Estimated by a model fitted to DFT

Q: What does ML-HSE06 give for the complex formed by a substitutional Cl impurity and a Cu interstitial in diamond cubic Si [Fd-3m] (remark: shallow levels aren't counted)?
A: The charge-state transition level (1+/2+) referenced to the VBM is 0.47 eV.

Task: estimate the ML-predicted r2SCAN result for Cr migration by the interstitial mechanism in SiC [P63mc] (4H, charge +3).
Answer: migration barrier 3.07 eV

Task: estimate the surrogate HSE06 result for the complex formed by a substitutional N impurity and a Be interstitial in C [Fd-3m].
Answer: E<sub>b</sub> (> 0 is attractive) for Fermi energy at the conduction band edge 2.48 eV

Q: What does ML-predicted HSE06 give for Se on O's site next to Zn on Al's site in α-Al2O3 [R-3c]?
A: The E<sub>b</sub> (> 0 is attractive) for (Se<sub>O</sub>-Zn<sub>Al</sub>)<sup>4+</sup> formed from Se<sub>O</sub><sup>3+</sup> + Zn<sub>Al</sub><sup>1+</sup> is 1.62 eV.

Task: estimate the ML-predicted HSE06 result for the complex formed by Re replacing B and Si replacing B in hexagonal BN (remark: shallow levels aren't counted).
Answer: charge-state transition level (1-/0) referenced to the VBM 4.02 eV

Q: What does estimated HSE06 give for the complex formed by La replacing Hf and W replacing Hf in ferroelectric orthorhombic HfO<sub>2</sub>?
A: The E<sub>b</sub> (> 0 is attractive) for (La<sub>Hf</sub>-W<sub>Hf</sub>)<sup>4-</sup> formed from La<sub>Hf</sub><sup>1-</sup> + W<sub>Hf</sub><sup>3-</sup> is -0.02 eV.

Q: What does surrogate HSE06 give for the complex formed by La replacing Zr and a Fe interstitial in monoclinic O<sub>2</sub>Zr (remark: shallow levels aren't counted)?
A: The charge-state transition level (2+/3+) under the CBM is 4.86 eV.

Q: What does estimated HSE06 give for Y on Zn's site next to interstitial H in wurtzite ZnO [P63mc]?
A: The E<sub>b</sub> (> 0 is attractive) for (Y<sub>Zn</sub>-H<sub>i</sub>)<sup>0</sup> formed from Y<sub>Zn</sub><sup>1+</sup> + H<sub>i</sub><sup>1+</sup> + 2 e⁻ is -0.24 eV.

Q: What does ML-HSE06 give for the complex formed by In replacing Al and an Al monovacancy in wurtzite AlN?
A: The E<sub>b</sub> (> 0 is attractive) for (In<sub>Al</sub>-V<sub>Al</sub>)<sup>1-</sup> formed from In<sub>Al</sub><sup>0</sup> + V<sub>Al</sub><sup>1-</sup> is 0.19 eV.

Q: What does surrogate HSE06 give for Sr on In's site next to interstitial O in bixbyite In2O3 [Ia-3]?
A: The E<sub>b</sub> (> 0 is attractive) for (Sr<sub>In</sub>-O<sub>i</sub>)<sup>1+</sup> formed from Sr<sub>In</sub><sup>1-</sup> + O<sub>i</sub><sup>2+</sup> is 1.54 eV.

Task: estimate the ML-HSE06 result for the complex formed by Nb replacing Ga and a H interstitial in zinc-blende GaSb [F-43m] (remark: shallow levels aren't counted).
Answer: charge-state transition level (1-/1+) under the CBM 0.25 eV

Task: estimate the ML-predicted r2SCAN result for In<sub>i</sub> migration in tetragonal OSn (+3 charge state).
Answer: migration barrier 0.82 eV